Estimates, from a fitted model

For each compound: ML-estimated mean atomic volume [Å³]; ML-estimated enthalpy of formation from the elements [eV/at.]; ML-estimated Debye temperature θ_D [K]; ML-estimated bulk modulus B [GPa]; ML-estimated thermal expansion coefficient [10⁻⁶/K]
Cr₂H₆Rh₃OF₁₄: 11.0 -1.87 297 33.3 20.5
Rb2NaHoP2O8: 14.8 -2.92 379 57 18.7
LiCuSn: 16.9 -0.25 307 63 21.6
OsCl₆: 26 -0.54 141 10.1 32.3
K₂CoH₄S₂O₁₀: 11.7 -1.58 367 33.7 22.1
YSiP₃: 19.9 -0.83 404 76 7.9
Sr₂CoCl₆: 25 -2.22 230 31.6 22.5
K₃TaZn₂Se₅S: 27 -1.18 177 21.5 25.1
Cs₆Ba₈O₁₁: 26 -2.26 173 37.3 17.8
H₄MnC₄SO₄: 11.1 -0.77 320 25.4 19.7
Al(MoO₄)(OH): 11.9 -2.27 469 52 14.0
Na₅PBr₂O₄: 16.9 -2.21 329 37.0 28.7
AgMo₃P₂S₁₄: 23 -0.44 213 21.8 17.1
LaSeCl: 26 -2.50 261 62 15.9
SnH₈Ba₄Br₄: 21 -1.18 196 24.3 25.2
MgReH₄: 8.8 -0.16 395 70 17.3